Estimates, from a fitted model

# ML-estimated modulus of rigidity [GPa]; ML-estimated θ_D [K]; ML-estimated average volume per atom [Å³]
Cu10Cd2As4S13 (I-43m): 24.3 267 19.09
Pb0.3Tl0.7Te: 12.0 115 32.8
Zn0.85Ga0.15P0.2S0.8: 36.0 345 19.84
CCe2Sn: 33.2 227 24.9
Al0.8Co6.32W0.176Bi0.704: 63 334 12.60
AlFe6Ge5: 79 449 12.99
Al3O5Tl: 40.4 396 13.66
ZrSe0.9212S0.0588: 61 336 20.2